These calculated values have been blurred a little, so none is exact

With approximate HSE, we obtain for vanadium (V, which isn't a vacancy) on Si's site next to a vacancy of Si in 4H-SiC (P63mc) (remark: vanadium_Si–v_Si(+1) can rearrange into a lower defect; vanadium_Si–v_Si can rearrange into a lower defect; v_Si can rearrange into a lower defect) a binding energy E_b (energy released on pairing) for (vanadium_Si-Vac_Si)⁺ from vanadium_Si⁺ + Vac_Si⁰ of 0.22 eV.